Machine-learning estimates, not calculations

- beta-Ga2O3 [C2/m], Sc on Ga's site next to Zn on Ga's site: ML-estimated HSE06 binding energy (positive if they attract) (Sc_Ga(0) + Zn_Ga(+1) → Sc_Ga–Zn_Ga(+1)) 0.05 eV
- zinc-blende GaAs [F-43m], carbon substituting for arsenic paired with bromine substituting for arsenic: ML-HSE06 (remark: shallow levels aren't counted) transition level below conduction band (+1/-1) 0.1 eV
- o-HfO<sub>2</sub> [Pca2<sub>1</sub>], iodine substituting for oxygen paired with arsenic substituting for hafnium: ML-predicted HSE06 binding energy (positive if they attract) (As_Hf(+1) + I_O(+3) → As_Hf–I_O(+4)) 0.53 eV
- 4H-SiC [P6<sub>3</sub>mc], nitrogen substituting for silicon paired with arsenic substituting for silicon: ML-estimated HSE06 binding energy (positive if they attract) (between neutral defects) 1.46 eV